# Learned estimates of DFT results

We ran ML-HSE06 with spin–orbit coupling on the AlGaAs (Al fraction 0.1875)/InGaP (In fraction 0.9375) interface on a (001) GaAs substrate (remark: this method failed a lab check) and found that its electron barrier from Al0.1875Ga0.8125As into In0.9375Ga0.0625P is -0.3 eV.
When Si0.8125Ge0.1875/AlAs0.5625P0.4375 on Ge(110) is calculated with ML-HSE06 with spin–orbit coupling (remark: this method failed a lab check), the electron barrier from Si0.8125Ge0.1875 into AlAs0.5625P0.4375 is 0.2 eV.
We ran ML-HSE06 with spin–orbit coupling on In0.0625Ga0.9375As/ZnSe0.75Te0.25 on Zn0.875Cd0.125Se(001) (remark: this method failed a lab check) and found that its electron barrier from In0.0625Ga0.9375As into ZnSe0.75Te0.25 is 0.3 eV.
When the In0.75Al0.1875Ga0.0625As/InAsP (P fraction 0.5625) interface on a (001) In0.875Al0.125As substrate is calculated with ML-HSE06 with spin–orbit coupling (remark: this method failed a lab check), the electron barrier from In0.75Al0.1875Ga0.0625As into InAs0.4375P0.5625 is 0.0 eV.